Estimated by a model fitted to DFT

ML-estimated HSE06 hybrid DFT predicts that the Si-Ga pair (SiBe–GaBe) in wurtzite BeO (remark: shallow levels aren't counted) has a (1+/1-) thermodynamic transition level above the valence band edge of 6.99 eV.

estimated HSE06 hybrid DFT gives Si on Y's site next to Zn on Y's site in cubic Y2O3 in Ia-3 (remark: shallow levels aren't counted) a (2-/4-) thermodynamic transition level above the valence band edge of 5.46 eV.

ML-HSE06 hybrid DFT predicts that the Cr-Mg pair (Crᵢ–Mg_Sr) in tetragonal SrTiO₃ (remark: shallow levels aren't counted) has a (3+/2+) thermodynamic transition level above the valence band edge of 1.67 eV.

ML-HSE06 hybrid DFT predicts that the Mg-Br pair (MgAl–BrO) in sapphire (Al₂O₃) (remark: shallow levels aren't counted) has a (0/2-) thermodynamic transition level above the valence band edge of 7.91 eV.